Machine-learning estimates, not calculations

crystal & symmetry & system & theory & remark & result \\
\hline
diamond-cubic Ge & Fd-3m & Ag on Ge's site next to Sn on Ge's site & ML-predicted HSE06 & shallow levels aren't counted & (-1/-2) CTL above the VBM 0.67 eV \\
monoclinic HfO2 & P21/c & La on Hf's site next to a vacancy of Hf & ML-HSE06 & shallow levels aren't counted & (-3/-5) CTL above the VBM 2.56 eV \\
sinoite (Si$_{2}$N$_{2}$O) & - & Ge–La defect pair (GeSi–LaSi) & surrogate HSE06 & shallow levels aren't counted & (0/-1) CTL above the VBM 1.7 eV \\
diamond cubic Si & Fd-3m & Ag on Si's site next to Pd on Si's site & ML-estimated HSE06 & shallow levels aren't counted & (+1/0) CTL above the VBM 0.32 eV \\
2H-MoS2 & P63/mmc & Ta on Mo's site next to interstitial Cr & estimated HSE06 & shallow levels aren't counted & (+1/0) CTL above the VBM 1.19 eV \\
rutile SnO$_{2}$ & P4$_{2}$/mnm & S–N defect pair ($\mathrm{S_{O}}$–$\mathrm{N_{i}}$) & estimated HSE06 & shallow levels aren't counted & (+3/+1) CTL above the VBM 1.45 eV \\
wurtzite ZnO & P63mc & Na on Zn's site next to interstitial F & estimated HSE06 & shallow levels aren't counted & (0/-1) CTL above the VBM 0.68 eV \\
β-Si3N4 & P63/m & C on N's site next to Cd on Si's site & ML-HSE06 & shallow levels aren't counted & (-1/-2) CTL above the VBM 3.05 eV \\